# Surrogate-model predictions for known or invented materials (not first-principles results)

Within ML-r2SCAN+U+rVV10, Ti5H18N2O21Te6V3 (space group P1, #1) is found to have a predicted E_g of 1.21 eV. SrCeS3 (space group Pnma, #62) was studied in ML-r2SCAN, where its predicted E_g equals 1.04 eV.